| Formula | Space group | System | Method | Result |
|---|---|---|---|---|
| single-layer ZrSe3 in contact with Zr(0001) | - | - | ML-r²SCAN+rVV10 | rigid work of separation 4.64 J/m² |
| BaO-terminated BaTiO3(001) (cubic perovskite structure) with a Rh(001) overlayer | - | - | ML-r²SCAN+rVV10 with HSE06 band edges | Schottky barrier Φ_n 1.50 eV |
| C10H15Cl | P-1, #2 | - | ML-r²SCAN+rVV10 | effective mass of a hole (m*_h) 7.4 m_e |
| SnGaHg2 | I-42d, #122 | (110) surface plane | ML-RPBE | DFT-RPBE OH adsorption energy 0.15 eV |